Surrogate-model predictions for possibly hypothetical materials:

Crystal, Method, φ_Bn [eV]
Pt₃Sn (111) deposited on Bi₂O₃ (1̄01) (bismite structure), ML-r2SCAN+rVV10 with HSE06 band edges, 1.87